Learned estimates of DFT results:

Calculations on Ru₄ZnLa₆ (Cmcm) with ML-r²SCAN yield a localized surface plasmon resonance quality factor −ε1/ε2 at 633 nm of 0.08.